Estimates, from a fitted model

Columns: ML-estimated enthalpy of formation [eV/atom]; ML-estimated θ_D [kelvin]; ML-estimated average volume per atom [Å³]; ML-estimated highest phonon frequency [cm⁻¹]; ML-estimated volume modulus [GPa]
Br3MoN = -0.47, 130, 27.9, 897, 11.5
Sn0.85Co0.15F2.87 = -2.46, 224, 15.59, 616, 25.3
K0.02Cu0.98AsO5.5H4 (space group P-1, no. 2) = -1.14, 384, 9.68, 2823, 40.4
Ba2Pt29 (space group Cm, no. 8) = -0.10, 230, 16.76, 199, 225
CsDyO2 = -2.98, 299, 18.56, 470, 86
Cl2K5N = -1.09, 208, 31.2, 354, 17.5
PtZn2 = -0.46, 266, 15.97, 206, 127
Cs5P19 = -0.36, 162, 30.8, 589, 11.2
Ho2S7Sn2 = -1.35, 291, 21.7, 354, 71
In1.92Sc0.08O3 = -1.98, 426, 12.83, 661, 178
Mn5O13Si4 = -2.69, 536, 11.49, 1058, 103
Ba3Ca6HfI22 = -1.79, 128, 42.2, 186, 15.6
F6Rb2Zn = -2.33, 226, 16.29, 484, 26.3
K3NO3Se = -1.30, 249, 18.97, 1055, 25.8
Fe3O9Se2 = -1.29, 392, 12.53, 903, 77
lutetium monogermanide (space group Cmcm, no. 63) = -0.89, 291, 21.1, 205, 96